Surrogate-model predictions

Q: What does ML-estimated DFT-HSE06 give for P on Si's site next to interstitial Ni in zinc-blende SiGe (F-43m) (an ordered alloy)?
A: The binding energy (positive if they attract) (between neutral defects) is 0.1 eV.

Q: What does surrogate DFT-HSE06 give for a complex of a F interstitial and a Fe interstitial in c-silicon?
A: The binding energy (positive if they attract) (F_i(+1) + Fe_i(0) → F_i–Fe_i(+1)) is 0.45 eV.

Task: estimate the ML-predicted DFT-HSE06 result for a complex of Cl at the Si position and Sn at the C position in 4H-silicon carbide.
Answer: binding energy (positive if they attract) (Cl_Si(+1) + Sn_C(0) → Cl_Si–Sn_C(+1)) 1.57 eV

Q: What does ML-predicted DFT-HSE06 give for a complex of a C interstitial and a Cl interstitial in c-indium oxide?
A: The binding energy (positive if they attract) (C_i(+4) + Cl_i(+1) → C_i–Cl_i(+5)) is -1.1 eV.

Q: What does surrogate DFT-HSE06 give for interstitial H next to interstitial Na in wurtzite GaN (P63mc)?
A: The binding energy (positive if they attract) (H_i(-1) + Na_i(+1) → H_i–Na_i(0)) is 0.92 eV.

Q: What does estimated DFT-HSE06 give for a complex of Hf at the Ge position and Te at the O position in alpha-quartz germanium dioxide (No. 152)?
A: The binding energy (positive if they attract) (Hf_Ge(+1) + Te_O(+3) → Hf_Ge–Te_O(+4)) is 1.54 eV.

Q: What does surrogate DFT-HSE06 give for a complex of Cu at the Ti position and N at the O position in rutile titanium dioxide (No. 136)?
A: The binding energy (positive if they attract) (Cu_Ti(-2) + N_O(+5) → Cu_Ti–N_O(+3)) is 1.62 eV.

Q: What does ML-DFT-HSE06 give for a complex of Li at the Ga position and Si at the In position in IGZO (No. 10) (long-range-ordered alloy)?
A: The binding energy (positive if they attract) (Li_Ga(0) + Si_In(+1) → Li_Ga–Si_In(+1)) is 0.56 eV.

Task: estimate the ML-DFT-HSE06 result for a complex of Hf at the Al position and In at the Al position in corundum (alumina).
Answer: binding energy (positive if they attract) (Fermi level at mid-gap) 0.09 eV

Task: estimate the ML-estimated DFT-HSE06 result for a complex of Ca at the Ga position and a Ni interstitial in monoclinic gallium oxide.
Answer: binding energy (positive if they attract) (between neutral defects) 3.16 eV

Q: What does surrogate DFT-HSE06 give for a complex of Lu at the Hf position and a native O interstitial in monoclinic hafnium oxide (No. 14)?
A: The binding energy (positive if they attract) (Lu_Hf(-1) + O_i(-2) → Lu_Hf–O_i(-3)) is -0.13 eV.

Task: estimate the ML-estimated DFT-HSE06 result for a complex of Ga at the P position and Sn at the In position in zinc-blende indium phosphide.
Answer: binding energy (positive if they attract) (between neutral defects) 1.31 eV

Task: estimate the surrogate DFT-HSE06 result for a complex of Ga at the Zn position and a K interstitial in wurtzite zinc oxide (No. 186).
Answer: binding energy (positive if they attract) (Ga_Zn(+1) + K_i(+1) → Ga_Zn–K_i(+2)) -0.5 eV

Task: estimate the estimated DFT-HSE06 result for P on Zr's site next to P on Zr's site in monoclinic ZrO2 (P21/c).
Answer: binding energy (positive if they attract) (between neutral defects) 1.92 eV